These calculated values have been blurred a little, so none is exact

We ran approximate HSE06 hybrid DFT on a pair made of a fluorine dopant on an oxygen site and a sulfur dopant on an oxygen site in α-quartz silica (remark: the host may rearrange around F_O–S_O(+2)) and found that its Eb for (F_{O}–S_{O})[2+] formed from F_{O}[+] + S_{O}[+] (> 0 is attractive) is -0.37 eV. When a pair made of a germanium dopant on a silicon site and a silicon monovacancy in β-silicon nitride is calculated with approximate HSE06 hybrid DFT (remark: Ge_Si–v_Si can rearrange into a lower defect; v_Si can rearrange into a lower defect), the Eb for neutral defects (> 0 is attractive) is 0.63 eV. When a zinc divacancy in zincite (zinc oxide) is calculated with approximate HSE06 hybrid DFT (remark: the host may rearrange around v_Zn–v_Zn(0)), the Eb for neutral defects (> 0 is attractive) is 1.49 eV. When a pair made of substitutional aluminum and substitutional sulfur in alpha-germanium is calculated with approximate HSE06 hybrid DFT, the Eb for (Al_{Ge}–S_{Ge})[+] formed from Al_{Ge}[-] + S_{Ge}[2+] (> 0 is attractive) is 1.27 eV. When a pair made of an indium dopant on a hafnium site and a silicon dopant on a hafnium site in baddeleyite-type hafnium oxide is calculated with approximate HSE06 hybrid DFT (remark: some electrons of In_Hf–Si_Hf(-3) may be the host's own; some electrons of Si_Hf(-2) may be the host's own), the Eb for (In_{Hf}–Si_{Hf})[3-] formed from In_{Hf}[-] + Si_{Hf}[2-] (> 0 is attractive) is -0.49 eV. We ran approximate HSE06 hybrid DFT on a pair made of a calcium dopant on an aluminum site and an yttrium dopant on an aluminum site in w-aluminum nitride and found that its Eb for (Ca_{Al}–Y_{Al})[+] formed from Ca_{Al}[+] + Y_{Al}[0] (> 0 is attractive) is 0.22 eV. We ran approximate HSE06 hybrid DFT on a pair made of a germanium dopant on a gallium site and a nitrogen dopant on an oxygen site in β-gallium oxide and found that its Eb for (Ge_{Ga}–N_{O})[0] formed from Ge_{Ga}[+] + N_{O}[-] (> 0 is attractive) is 1.35 eV. When Nb on Zr's site next to Si on Zr's site in monoclinic ZrO2 in P21/c is calculated with approximate HSE06 hybrid DFT, the Eb for Fermi level at the host's own trapped hole's level (> 0 is attractive) is 0.22 eV. We ran approximate HSE06 hybrid DFT on a pair made of a nitrogen dopant on an oxygen site and a fluorine interstitial in IGZO in P2/m (compositionally ordered alloy) (remark: N_O–F_i(0) can rearrange into a lower defect; the host may rearrange around N_O–F_i(0); N_O–F_i can rearrange into a lower defect; F_i can rearrange into a lower defect) and found that its Eb for (N_{O}–F_{i})[0] formed from N_{O}[0] + F_{i}[0] (> 0 is attractive) is 1.48 eV. We ran approximate HSE06 hybrid DFT on Li on Ga's site next to interstitial Li in wurtzite GaN in P63mc and found that its Eb for neutral defects (> 0 is attractive) is 3.65 eV. When a pair made of an arsenic dopant on a silicon site and a carbon monovacancy in 4H-silicon carbide is calculated with approximate HSE06 hybrid DFT, the Eb for (As_{Si}–V_{C})[3+] formed from As_{Si}[+] + V_{C}[2+] (> 0 is attractive) is 0.05 eV. When Ag on Cd's site next to P on Te's site in zinc-blende CdTe in F-43m is calculated with approximate HSE06 hybrid DFT, the Eb for Fermi level at the conduction band minimum (> 0 is attractive) is -0.7 eV. We ran approximate HSE06 hybrid DFT on a pair made of an aluminum dopant on a boron site and nitrogen on the boron site in h-boron nitride in P6_3/mmc (remark: some electrons of Al_B–N_B(-2) may be the host's own; the host may rearrange around Al_B–N_B(-2); some electrons of Al_B(-2) may be the host's own) and found that its Eb for (Al_{B}–N_{B})[2-] formed from Al_{B}[2-] + N_{B}[0] (> 0 is attractive) is 0.85 eV. When an oxygen divacancy in rutile tin dioxide in P4_2/mnm is calculated with approximate HSE06 hybrid DFT (remark: v_O–v_O(+4) may not be converged), the Eb for (V_{O}–V_{O})[4+] formed from V_{O}[2+] + V_{O}[2+] (> 0 is attractive) is -0.59 eV. When a pair made of a strontium dopant on a lanthanum site and a lanthanum monovacancy in hexagonal lanthanum oxide is calculated with approximate HSE06 hybrid DFT, the Eb for (Sr_{La}–V_{La})[4-] formed from Sr_{La}[-] + V_{La}[3-] (> 0 is attractive) is -0.45 eV. We ran approximate HSE06 hybrid DFT on a pair made of an aluminum monovacancy and a hydrogen interstitial in theta-alumina and found that its Eb for neutral defects (> 0 is attractive) is 6.1 eV.